Values estimated by a neural network.

## ditungsten boride/Cd2SeTe(001)
ML-r²SCAN with HSE06 band edges results
remark: this method failed a lab check
barrier height Φ_Bn: 0.02 eV